Surrogate-model predictions

Formula  Symmetry  Case  Theory  Remark  Result
monoclinic zirconia  -  sodium–aluminum complex (Na_Zr–Al_Zr)  estimated HSE06  shallow levels aren't counted  transition level above valence band (-1/-2) 1.2 eV
zinc-blende ZnSe  F-43m  interstitial C next to interstitial Cu  estimated HSE06  -  binding energy (positive if they attract) (C_i(-1) + Cu_i(0) → C_i–Cu_i(-1)) 1.28 eV
diamond-cubic carbon  -  boron interstitial migration, q=+3  ML-predicted r2SCAN  -  migration barrier 1.21 eV
monoclinic IGZO (InGaZnO4)  P2/m, #10  lutetium–aluminum complex (Lu_In–Al_Ga), alloy in an ordered configuration  estimated HSE06  -  binding energy (positive if they attract) (Al_Ga(0) + Lu_In(0) → Al_Ga–Lu_In(0)) 0.02 eV
zinc-blende gallium phosphide  -  vacancy–carbon complex (V_P–C_Ga)  ML-predicted HSE06  shallow levels aren't counted  transition level above valence band (0/-1) 1.5 eV
wurtzite GaN  P63mc  La on Ga's site next to P on N's site  surrogate HSE06  shallow levels aren't counted  transition level above valence band (+2/+1) 0.43 eV
HfO2  Pca21  W on Hf's site next to Y on Hf's site  ML-estimated HSE06  -  binding energy (positive if they attract) (Fermi level at the conduction band's bottom) -0.53 eV
sinoite (disilicon dinitride oxide)  -  vacancy–strontium complex (V_N–Sr_Si)  ML-estimated HSE06  -  binding energy (positive if they attract) (Sr_Si(-2) + v_N(-1) → Sr_Si–v_N(-3)) 0.21 eV
corundum alumina  -  iodine interstitial migration, q=+3  ML-r2SCAN  -  migration barrier 2.84 eV
wurtzite AlN  P63mc  Se on N's site next to Se on N's site  ML-estimated HSE06  shallow levels aren't counted  transition level below conduction band (+2/+1) 0.85 eV
silicon-I  -  cobalt–selenium complex (Co_i–Se_Si)  ML-predicted HSE06  -  binding energy (positive if they attract) (Se_Si(0) + Co_i(0) → Se_Si–Co_i(0)) 0.63 eV
4H-silicon carbide  -  diffusion of silicon-site oxygen via silicon vacancies, q=+2  estimated HSE06  -  migration barrier 7.56 eV
alpha-quartz silica  -  sodium–selenium complex (Na_i–Se_O)  estimated HSE06  -  binding energy (positive if they attract) (Fermi level at mid-gap) 0.03 eV
HfZrO4  Pc  N on O's site next to Si on Zr's site, an ordered alloy  estimated HSE06  -  binding energy (positive if they attract) (N_O(+1) + Si_Zr(0) → N_O–Si_Zr(+1)) 1.24 eV
cubic boron nitride  -  zirconium–indium complex (Zr_B–In_B)  estimated HSE06  -  binding energy (positive if they attract) (between neutral defects) 0.27 eV
zircon-type hafnium silicate  -  silicon–gallium complex (Si_Hf–Ga_Si)  estimated HSE06  shallow levels aren't counted  transition level above valence band (-2/-3) 5.84 eV